AlSb/CdSe, coherently strained to (001)-oriented ZnTe
functional: ML-HSE06+SOC
remark: this method failed a lab check
E_c(CdSe) - E_c(AlSb): -1.3 eV

RhNiTe₄ (2L)
functional: ML-r2SCAN+rVV10
remark: this method failed a lab check
work of adhesion (W_ad): 0.74 J m⁻²

K₂Na₂BeP₂ in R3̄m, K monovacancy
functional: ML-r2SCAN with HSE06 band edges
remark: further charges may be stable
(0/-1) acceptor level above the valence band: 0.5 eV

YInO₃/AgSbO₃, coherently strained to (001)-oriented NdGaO₃
functional: an ML model of a dielectric-dependent hybrid+SOC
remark: this method failed a lab check
E_c(AgSbO₃) - E_c(YInO₃): -3.3 eV

LiMgGeO4 in Cmcm
functional: ML-DFT (r2SCAN)
electron band mass: 3 m_0

CaMgNi₂F₈ in Cmmm, temp. 300 K
functional: ML-r2SCAN+U
isotopically pure lattice thermal conductivity: 8 W/m·K

amorphous Si51La40Y9 oxide
functional: ML-DFT (r2SCAN)
remark: a learned potential made the glass
predicted electronic gap counting tail states: 4.6 eV

Ca₂Pd₂Co₂Sb₃ in I4̄m2, (116) slab
functional: ML-DFT (r2SCAN)
DFT-r2SCAN adsorption energy of atomic oxygen: -0.6 eV

CaTi/amorphous Al₂O₃ stack
functional: ML-DFT (r2SCAN)
remark: a learned potential made the glass
rigid work of separation: 3.0 J m⁻²

ZnSe/Al₀.₈₇₅Ga₀.₁₂₅As₀.₁₂₅P₀.₈₇₅, coherently strained to (110)-oriented GaAs
functional: ML-HSE06+SOC
remark: this method failed a lab check
E_v(ZnSe) - E_v(Al₀.₈₇₅Ga₀.₁₂₅As₀.₁₂₅P₀.₈₇₅): -0.3 eV

amorphous 29.9Ta₂O₅–40.3BaO–29.9HfO₂ (mol%)
functional: ML-r2SCAN with HSE06's shift
remark: a learned potential made the glass; this method failed a lab check
predicted E_g (Tauc): 5.1 eV

InGaAs₂(001)–TiFe interface
functional: ML-DFT (r2SCAN)
energy per unit interface area: 0.6 J m⁻²

Ce7NdZnRe2 in Pm
functional: ML-DFT (r2SCAN)
bare plasma frequency ω_pl: 1.4 eV

amorphous Ta49La30Y21 oxide
functional: an ML model of a learned potential
density ρ: 6.1 g/cm^3

ScTi₁₁Zn₂ in Pmm2, (111) slab
functional: ML-DFT (r2SCAN)
surface energy: 1.9 J m⁻²

Hf in Pm3̄n, germanium dissolved at low concentration
functional: ML-DFT (r2SCAN)
ΔH_sol (elemental solute reference): -0.7 eV

cubic RbI(100)/monoclinic Sr₂B₂O₅(101) interface, lattice match 3
functional: ML-r2SCAN+rVV10 with HSE06 band edges
E_v(RbI) - E_v(Sr₂B₂O₅): 0.6 eV

TiNbTe₃ in Cm, (121̄) slab
functional: ML-RPBE
DFT (RPBE) adsorption energy for H*: 0.0 eV

Li10Ca9Ba6Mg4Au16Te15 in P4/mmm
functional: ML-DFT (r2SCAN)
bulk modulus: 44 GPa

La₄Tl₃Cd₉GaPt₃ in Pm
functional: ML-DFT (r2SCAN)
formation energy per atom: -0.5 eV atom⁻¹

amorphous 52.7In₂O₃–27.5HfO₂–19.8SiO₂ (mol%)
functional: ML-r2SCAN+rVV10
remark: a learned potential made the glass
density ρ: 6.8 g/cm^3

LiCdSbSe4 in I-4
functional: ML-r2SCAN+rVV10
predicted E_g: 1.5 eV

In₀.₃₇₅Al₀.₆₂₅As₀.₃₇₅P₀.₆₂₅/AlAs₁₋ₓPₓ (x = 0.5), coherently strained to (001)-oriented GaAs
functional: ML-HSE06+SOC
remark: this method failed a lab check
E_c(AlAs₀.₅P₀.₅) - E_c(In₀.₃₇₅Al₀.₆₂₅As₀.₃₇₅P₀.₆₂₅): -0.3 eV

InₓGa₁₋ₓAs (x = 0.9375)/Zn₀.₁₂₅Mg₀.₈₇₅S₀.₇₅Te₀.₂₅, coherently strained to (110)-oriented Al₀.₄₃₇₅Ga₀.₅₆₂₅As
functional: ML-HSE06+SOC
remark: this method failed a lab check
E_v(In₀.₉₃₇₅Ga₀.₀₆₂₅As) - E_v(Zn₀.₁₂₅Mg₀.₈₇₅S₀.₇₅Te₀.₂₅): 1.5 eV

Re₃Au/amorphous HfO₂ stack, interfacial oxygen 2 nm⁻²
functional: ML-DFT (r2SCAN)
remark: a learned potential made the glass; this method failed a lab check
eWF: 4.7 eV

c-BN(001)–MoNi₃ interface
functional: ML-r2SCAN with HSE06 band edges
remark: this method failed a lab check
barrier height Φ_Bn: 3.5 eV

Mn₂Al₃V₃Ga₆Sn₈ in Pmm2
functional: ML-DFT (r2SCAN)
predicted E_g: 0.0 eV

hexagonal CdSe(112̄0) on a cubic Ge(110) substrate
functional: ML-r2SCAN+rVV10
remark: this method failed a lab check
ideal work of separation (W_sep): 1.0 J m⁻²

HfMoO₄ in P2/c, antisite Mo on the Hf sublattice, under the most favorable growth conditions for the defect
functional: ML-r2SCAN with HSE06 band edges
remark: further charges may be stable
energy of defect formation with the Fermi level at the gap centre: 0.6 eV

γ-Ca₂GeO₄, interstitial Li atom
functional: an ML model of the study of a defect (r2SCAN, against HSE06's band edges)
remark: further charges may be stable
defect formation energy at mid-gap under the most favorable growth conditions: -0.2 eV

amorphous 47.2SiO₂–40.4TiO₂–12.4Al₂O₃ (mol%)
functional: ML-r2SCAN+rVV10
remark: a learned potential made the glass
density ρ: 2.9 g/cm^3

Ni₃Os₄Ir in I4/mmm
functional: ML-DFT (r2SCAN)
bare plasma frequency ω_pl: 4.9 eV